Neural-network predictions:

Bi4As2Se3 [P-3m1], interstitial H
functional: an ML model of the study of a defect (r2SCAN+rVV10, against HSE06's band edges)
remark: further charges may be stable
defect's formation energy in mid-gap, under the growth that favours it: 0.91 eV

tetragonal yttrium(III) phosphate [I4_1/amd, #141], Li interstitial, under the most favorable growth conditions for the defect
functional: ML-r2SCAN with HSE06 band edges
remark: further charges may be stable
formation energy with Fermi level in mid gap: 0.52 eV

orthorhombic calcium magnesium silicide [Pnma, #62], Zn at the Mg position, under the most favorable growth conditions for the defect
functional: ML-r2SCAN with HSE06 band edges
remark: further charges may be stable
formation energy with Fermi level in mid gap: 0.23 eV

Sr2Sn [Pnma], V on Sn's site, in the growth that favours it most
functional: ML-r2SCAN with HSE06 band edges
remark: further charges may be stable
formation energy with Fermi level in mid gap: 1.17 eV

monoclinic GeIrSe3 [C2/m, #12], Se antisite on the Ir site, under the most favorable growth conditions for the defect
functional: ML-r2SCAN+rVV10 with HSE06 band edges
remark: further charges may be stable
formation energy with Fermi level in mid gap: 1.62 eV

orthorhombic Sr2Nb2Ge2P4O21 [Pnma, #62], interstitial Sr, under the most favorable growth conditions for the defect
functional: ML-r2SCAN with HSE06 band edges
remark: further charges may be stable
formation energy with Fermi level in mid gap: 0.62 eV

monoclinic Sr6Si2O [P2_1/c, #14], P interstitial
functional: an ML model of the study of a defect (r2SCAN, against HSE06's band edges)
remark: further charges may be stable
defect's formation energy in mid-gap, under the growth that favours it: 0.46 eV

tetragonal silicon(IV) selenide [I-42d, #122], Si-site vacancy, under the most favorable growth conditions for the defect
functional: ML-r2SCAN with HSE06 band edges
remark: further charges may be stable
formation energy with Fermi level in mid gap: 1.61 eV

tetragonal copper aluminum selenide [I-42d, #122], H interstitial, under the most favorable growth conditions for the defect
functional: ML-r2SCAN with HSE06 band edges
remark: further charges may be stable
formation energy with Fermi level in mid gap: 1.77 eV

orthorhombic RbGaO2 [Pbca, #61], Ni at the Ga position
functional: an ML model of the study of a defect (r2SCAN, against HSE06's band edges, with one trapped carrier's self-interaction removed)
remark: further charges may be stable
defect's formation energy in mid-gap, under the growth that favours it: 0.57 eV

cubic lanthanum gallium garnet [Ia-3d, #230], Zn interstitial
functional: an ML model of the study of a defect (r2SCAN, against HSE06's band edges, with one trapped carrier's self-interaction removed)
remark: further charges may be stable
defect's formation energy in mid-gap, under the growth that favours it: 1.32 eV

Ga2O3 [C2/m], Mg on Ga's site
functional: an ML model of the study of a defect (r2SCAN, against HSE06's band edges)
remark: further charges may be stable
defect's formation energy in mid-gap, under the growth that favours it: 1.07 eV

hexagonal InGa2Ag3Se3S3 [P6_3mc, #186], Ga-site vacancy, under the most favorable growth conditions for the defect
functional: ML-r2SCAN with HSE06 band edges
remark: further charges may be stable
formation energy with Fermi level in mid gap: 1.55 eV

BeSe [F-43m], Ga on Be's site, in the growth that favours it most
functional: ML-r2SCAN with HSE06 band edges
remark: further charges may be stable
formation energy with Fermi level in mid gap: 0.61 eV

Hf3Ni4Bi4 [I-42m], Pm on Bi's site, in the growth that favours it most
functional: ML-r2SCAN with HSE06 band edges
remark: further charges may be stable
formation energy with Fermi level in mid gap: 3.02 eV

orthorhombic Ca2ZrO4 [Pbam, #55], Ba at the O position, under the most favorable growth conditions for the defect
functional: ML-r2SCAN with HSE06 band edges
remark: further charges may be stable
formation energy with Fermi level in mid gap: 2.93 eV

monoclinic Mg2Nb2O7 [P2_1/c, #14], Nb-site vacancy, under the most favorable growth conditions for the defect
functional: ML-r2SCAN with HSE06 band edges
remark: further charges may be stable
formation energy with Fermi level in mid gap: 5.56 eV

monoclinic ZnP2S6 [C2/c, #15], As at the S position, under the most favorable growth conditions for the defect
functional: ML-r2SCAN with HSE06 band edges
remark: further charges may be stable
formation energy with Fermi level in mid gap: 1.63 eV

SrLaSbTe [R3m], Mg on La's site, in the growth that favours it most
functional: ML-r2SCAN+rVV10 with HSE06 band edges
remark: further charges may be stable
formation energy with Fermi level in mid gap: 1.03 eV

rhombohedral HgCdSSe [R3m, #160], In at the Cd position, under the most favorable growth conditions for the defect
functional: ML-r2SCAN+rVV10 with HSE06 band edges
remark: further charges may be stable
formation energy with Fermi level in mid gap: -0.31 eV

Rb2La2USe6 [C2/m], interstitial Se, in the growth that favours it most
functional: ML-r2SCAN with HSE06 band edges
remark: further charges may be stable
formation energy with Fermi level in mid gap: 1.04 eV

orthorhombic dialuminium titanium pentaoxide [Cmcm, #63], Mg at the Al position, under the most favorable growth conditions for the defect
functional: ML-r2SCAN with HSE06 band edges
remark: further charges may be stable
formation energy with Fermi level in mid gap: 0.67 eV

CuSO2 [Pnma], O vacancy, in the growth that favours it most
functional: ML-r2SCAN+rVV10 with HSE06 band edges
remark: further charges may be stable
formation energy with Fermi level in mid gap: 1.31 eV

MgAs2O6 [P-31m], interstitial H
functional: an ML model of the study of a defect (r2SCAN, against HSE06's band edges)
remark: further charges may be stable
defect's formation energy in mid-gap, under the growth that favours it: 0.47 eV

triclinic ThPCl [P-1, #2], Cl-site vacancy, under the most favorable growth conditions for the defect
functional: ML-r2SCAN+rVV10 with HSE06 band edges
remark: further charges may be stable
formation energy with Fermi level in mid gap: 0.24 eV

GaTaO4 [P2/c], interstitial K
functional: an ML model of the study of a defect (r2SCAN, against HSE06's band edges)
remark: further charges may be stable
defect's formation energy in mid-gap, under the growth that favours it: 6.75 eV

monoclinic MgAl2Se4 [C2/m, #12], Si at the Al position, under the most favorable growth conditions for the defect
functional: ML-r2SCAN+rVV10 with HSE06 band edges
remark: further charges may be stable
formation energy with Fermi level in mid gap: 0.78 eV

tetragonal Ca2Mg2GeSi [P4mm, #99], Ge antisite on the Mg site, under the most favorable growth conditions for the defect
functional: ML-r2SCAN with HSE06 band edges
remark: further charges may be stable
formation energy with Fermi level in mid gap: 1.74 eV

InTe3 [P1], Te on In's site, in the growth that favours it most
functional: ML-r2SCAN+rVV10 with HSE06 band edges
remark: further charges may be stable
formation energy with Fermi level in mid gap: 0.65 eV

hexagonal YCuO2 [P6_3/mmc, #194], In at the Cu position, under the most favorable growth conditions for the defect
functional: ML-r2SCAN with HSE06 band edges
remark: further charges may be stable
formation energy with Fermi level in mid gap: 2.89 eV

chalcopyrite InGaAs2, Ga antisite on the As site, under the most favorable growth conditions for the defect
functional: ML-r2SCAN with HSE06 band edges
remark: further charges may be stable
formation energy with Fermi level in mid gap: 1.65 eV

cubic trilithium tantalate [I-43m, #217], Ta antisite on the Li site, under the most favorable growth conditions for the defect
functional: ML-r2SCAN with HSE06 band edges
remark: further charges may be stable
formation energy with Fermi level in mid gap: -1.42 eV